Surrogate-model predictions

Sc(0001) in contact with rock salt-structured ZrN(001) by ML-r2SCAN+rVV10 (remark: this method has passed no lab check, and failed one on pairs that react) → interfacial cleavage energy 2.67 J m⁻²
Pm-3m MgAg(100) on I4/mmm Pt2Si(100) by ML-r2SCAN+rVV10 → work of separation (WoS) 2.79 J m⁻²
V(110) in contact with anti-CdI2-structured Nb$_{2}$C(01$\bar{1}$2) by ML-r2SCAN+rVV10 (remark: this method has passed no lab check, and failed one on pairs that react) → interfacial cleavage energy 4.29 J m⁻²
tetragonal Zr$_{2}$Si(001)/cubic CaO(100) stack by ML-r2SCAN+rVV10 (remark: this method failed a lab check: work of separation) → work of separation (WoS) 1.36 J m⁻²
rhombohedral PdCoO$_{2}$(01$\bar{1}$5)/tetragonal AlGaAs$_{2}$(100) [zincblende (110)] stack by ML-r2SCAN+rVV10 (remark: this method failed a lab check: work of separation) → work of separation (WoS) 2.03 J m⁻²
hexagonal Be(0001)/tetragonal MgSiAs$_{2}$(101) stack by ML-r2SCAN+rVV10 (remark: this method failed a lab check: work of separation) → work of separation (WoS) 1.03 J m⁻²
Ti(0001) in contact with CuAl2-structured Ta$_{2}$Si(112) by ML-r2SCAN+rVV10 (remark: this method has passed no lab check, and failed one on pairs that react) → interfacial cleavage energy 4.65 J m⁻²
β-Mn-type Mo$_{3}$Al$_{2}$C(100)/rhombohedral LiPb(10$\bar{1}$1) stack by ML-r2SCAN+rVV10 → work of separation (WoS) 2.28 J m⁻²
CuZn(110) in contact with Y-terminated aluminium diboride-structured YB$_{2}$(11$\bar{2}$1) by ML-r2SCAN+rVV10 (remark: this method has passed no lab check, and failed one on pairs that react) → interfacial cleavage energy 2.08 J m⁻²
face-centered cubic Al(111)/tetragonal Dy$_{2}$O$_{2}$Te(103) stack by ML-r2SCAN+rVV10 (remark: this method failed a lab check: work of separation) → work of separation (WoS) 0.99 J m⁻²
cubic YIr$_{2}$(110)/tetragonal NbAs(001) stack by ML-r2SCAN+rVV10 → work of separation (WoS) 4.47 J m⁻²
B2 LiTl(110)/hexagonal YB$_{2}$(10$\bar{1}$1) stack by ML-r2SCAN+rVV10 → work of separation (WoS) 1.82 J m⁻²
tetragonal Pd$_{4}$Se(100)/CsCl-type ErMg(110) stack by ML-r2SCAN+rVV10 → work of separation (WoS) 4.18 J m⁻²
P42/mnm V8N(100) on Im-3m V(100) by ML-r2SCAN+rVV10 → work of separation (WoS) 4.86 J m⁻²
hexagonal K$_{3}$P(10$\bar{1}$0)/hexagonal perovskite Ba$_{5}$Nb$_{4}$O$_{15}$(0001) stack by ML-r2SCAN+rVV10 → work of separation (WoS) 1 J m⁻²
C2221 Y3TaO7(100) on Pnnm CaCl2(010) by ML-r2SCAN+rVV10 → work of separation (WoS) 0.68 J m⁻²
B2 YbIn(111)/orthorhombic SrCaSn(100) stack by ML-r2SCAN+rVV10 (remark: this method failed a lab check: work of separation) → work of separation (WoS) 1.61 J m⁻²
F-43m ScPdSb(110) on P42/mnm SnO2(110) by ML-r2SCAN+rVV10 → work of separation (WoS) 1.66 J m⁻²
tetragonal Mo$_{2}$B(001)/tetragonal ZnSnP$_{2}$(100) stack by ML-r2SCAN+rVV10 (remark: this method failed a lab check: work of separation) → work of separation (WoS) 3.29 J m⁻²
hexagonal YGa$_{2}$(10$\bar{1}$1)/tetragonal AgGaSe$_{2}$(110) stack by ML-r2SCAN+rVV10 (remark: this method failed a lab check: work of separation) → work of separation (WoS) 1.3 J m⁻²
tetragonal ZnP$_{2}$(001)/polar orthorhombic ZrO$_{2}$(100) stack by ML-r2SCAN+rVV10 → work of separation (WoS) 0.93 J m⁻²
Ce(111) in contact with orthorhombic perovskite-structured NaTaO$_{3}$(120) by ML-r2SCAN+rVV10 (remark: this method failed a lab check: a work of adhesion's change between two substrates) → interfacial cleavage energy 1.89 J m⁻²
B2 PrHg(110)/TaN(10$\bar{1}$0) [P$\bar{6}$2m] stack by ML-r2SCAN+rVV10 → work of separation (WoS) 3.31 J m⁻²
cubic perovskite RbGeI$_{3}$(100)/cubic SrS(100) stack by ML-r2SCAN+rVV10 → work of separation (WoS) 0.33 J m⁻²